Note: every value here is a machine-learned estimate of the named method's result; none was calculated or measured. Some random noise has been added.

In this work, the work of separation after relaxation for Ag(001) on ZrO2(101) (tetragonal zirconia structure) with 4.4e14 B atoms per square centimetre between them (remark: this method failed a lab check: a work of adhesion's change between two substrates) at the surrogate r2SCAN+rVV10 level is 0.77 J/m².
Based on surrogate r2SCAN+rVV10, the relaxed film-substrate work of separation for a layer of CuZn(110) on a substrate of MoB2(01-12) (rhombohedral MoB2 structure) with 4.6 O atoms per square nanometre sandwiched between them (remark: this method has passed no lab check, and failed one on pairs that react) is estimated at 2.0 J/m2.
The surrogate r2SCAN+rVV10 data give the relaxed interfacial work of separation for the Ba(110)/rock salt-type TiN(110) boundary decorated with 1.83 ML of C (remark: this method has passed no lab check, and failed one on pairs that react) as 1.63 J/m2.
System: the NiAl(110)/Sc-ended ScB2(11-21) (aluminium diboride structure) boundary decorated with 1.1e15 Cl atoms per square centimetre (remark: not checked against measurements); functional: surrogate r2SCAN; relaxed film-substrate work of separation: about 0.2 J/m2.
At the surrogate r2SCAN level, the work of adhesion (energy per area to part the interface into relaxed surfaces, leaving the impurity where the energy is lower) for a layer of Cu(111) on a substrate of paratellurite-type TeO2(101) with B at 5.8 atoms per nm² sandwiched between them (remark: not checked against measurements) is 0.1 J/m².
The surrogate r2SCAN+rVV10 prediction for the relaxed work of adhesion of the La(111)/Al-ended 312 MAX-type Ti3AlC2(0001) stack with 1.2e15 atoms/cm² of S between the layers (remark: this method has passed no lab check, and failed one on pairs that react) is 0.2 J/m².
We consider W(110) on ZrC(001) (rock salt structure) with Cl at 0.67 monolayer coverage where the two meet (remark: this method has passed no lab check, and failed one on pairs that react), for which the surrogate r2SCAN+rVV10 impurity-modified work of separation is 0.6 J/m².
[surrogate r2SCAN] The relaxed separation work (lower of the values for leaving the impurity on the film or on the substrate) for a film of Ni(111) on N-ended ε-TaN-type TaN(11-21) with O at a coverage of 1/4 ML at the interface (remark: not checked against measurements) is 1.5 J/m2.
